Rough figures, taken from calculations and perturbed at random.

The approximate r2SCAN+rVV10 with HSE06 band edges number for the electron barrier from the lower sheet into the upper of a bilayer with PtSSe on top of W0.5Mo0.5S2 is about 0.3 eV.
The approximate r2SCAN functional places the binding energy (positive if they attract) (v_S(-1) + v_S(0) → v_S–v_S(-1)) for a sulfur divacancy in tungstenite (tungsten disulphide) (P63/mmc) at about 0.10 eV.
At the approximate HSE06 level, the migration barrier (in all three dimensions) for Cl hopping between interstitial positions in bixbyite indium sesquioxide (Ia-3, 1- charge state) is 1.91 eV.
The short answer is that the approximate r2SCAN with HSE06 band edges hole barrier for the diamond (100)/nickel interface (remark: this method failed its lab check) is about 0.7 eV.
Entry for a Sr atom occupying a Hf lattice site neighboring a H interstitial defect in monoclinic hafnium dioxide (remark: the host may rearrange around Sr_Hf(0)): approximate HSE06 binding energy (positive if they attract) (between neutral defects) = 4.96 eV.
For the interface of In0.625Al0.375As0.5P0.5 with Ga0.25In0.75P on a (001) InP substrate, the electron barrier from the first layer into the second at the approximate HSE06+SOC level of theory is about -0.3 eV.
Within the approximate r2SCAN approximation, the binding energy (positive if they attract) (Ba_Hf(0) + Sr_Hf(0) → Ba_Hf–Sr_Hf(0)) for a Ba atom occupying a Hf lattice site neighboring a Sr atom occupying a Hf lattice site in monoclinic hafnium dioxide (remark: the host may rearrange around Ba_Hf–Sr_Hf(0); the host may rearrange around Ba_Hf(0); the host may rearrange around Sr_Hf(0)) takes the value about 1.98 eV.
For substitutional P on the As site at the In0.25Ga0.75As/GaAs(001) interface (at a coverage of 1.56 × 10¹⁴ atoms cm⁻²), we find the approximate HSE06 shift of the band offsets (In0.25Ga0.75As less GaAs) to be about 0.01 eV.
Density functional theory with approximate PBE0 puts the transition level above valence band (-2/-4) for La on Hf's site next to P on Si's site in HfSiO4 (I41/amd) (remark: La_Hf–P_Si(-4) has rearranged away from the named sites; some electrons of La_Hf–P_Si(-4) may be the host's own; La_Hf–P_Si(-4) may not be converged) at 7.08 eV.
The short answer is that the approximate HSE06+SOC electron barrier from the first layer into the second for the interface of InP0.25As0.75 with indium arsenide on a (001) InAs0.75P0.25 substrate is about -0.1 eV.
The approximate r2SCAN+rVV10 with HSE06 band edges prediction for the hole barrier from the lower sheet into the upper of a bilayer with BiBrTe on top of MoSi2N4 (remark: this method failed a lab check: barrier for holes) is about 0.2 eV.
Note on a Te atom occupying an As lattice site neighboring a vacant In site in CuAu-I ordered In0.5Ga0.5As (P-4m2, ordered arrangement of the alloy atoms) (remark: v_In can rearrange into a lower defect): binding energy (positive if they attract) (Fermi level at mid-gap) with approximate HSE06 is about 0.82 eV.
Based on approximate HSE06, the binding energy (positive if they attract) (Fermi level at mid-gap) for substitutional P neighboring substitutional S in germanium is estimated at 0.60 eV.
The approximate HSE06+SOC functional places the hole barrier from the first layer into the second for Al0.625Ga0.375Sb/In0.125Al0.875Sb on AlSb(001) at 0.02 eV.
Turning to a N atom occupying an O lattice site neighboring a Sn atom occupying a Zn lattice site in zinc(II) oxide, the approximate HSE06 binding energy (positive if they attract) (between neutral defects) amounts to 2.90 eV.
Within approximate r2SCAN+rVV10 with HSE06 band edges, the conduction offset (film less substrate) for arsenic telluride (100) [C2/m]/neodymium oxide (0001) [P-3m1] (remark: 4f levels left out) comes to -2.4 eV.
At the approximate r2SCAN+rVV10 with HSE06 band edges level, the electron barrier from the lower sheet into the upper for a bilayer with zirconium disulfide on top of PtSeTe (remark: unreliable, as it has next to no gap) is about -1.21 eV.
